Surrogate-model predictions

tungstenite (WS2) (P63/mmc), Ti at a W site next to interstitial C by ML-estimated HSE06 (remark: shallow levels aren't counted) → +1/0 level, VBM-referenced 0 eV
zinc-blende ZnS, Fe_i-H_i complex by ML-estimated HSE06 (remark: shallow levels aren't counted) → transition level above valence band (+3/+2) 0.32 eV
4H-SiC, nearest-neighbor pair of Pd at a C site and a Ga_C substitution by ML-estimated HSE06 (remark: shallow levels aren't counted) → thermodynamic +1/0 level above the valence band 1.29 eV
polar orthorhombic HfO2, K_Hf-Ti_Hf complex by ML-HSE06 (remark: shallow levels aren't counted) → -4/-5 level relative to the VBM 5.83 eV
wurtzite GaN (P63mc), nearest-neighbor pair of a F_i interstitial and a carbon interstitial by ML-HSE06 (remark: shallow levels aren't counted) → +1/0 thermodynamic level (from VBM) 1.88 eV
hexagonal La2O3, nearest-neighbour configuration of Cl at a site normally held by O and one As atom in place of a host O atom by surrogate HSE06 (remark: shallow levels aren't counted) → ε(+8/+6) referenced to the valence band edge 0.88 eV
fluorite CeO2, Cl_O substitutional defect paired with the As_O substitutional defect at nearest-neighbour distance by surrogate HSE06 (remark: shallow levels aren't counted) → thermodynamic charge transition level (+4/+2) from the valence band 1.67 eV
2H-MoS2 (P63/mmc), Li_Mo-H_i complex by ML-predicted HSE06 (remark: shallow levels aren't counted) → E(0/-1) − E_VBM 0.31 eV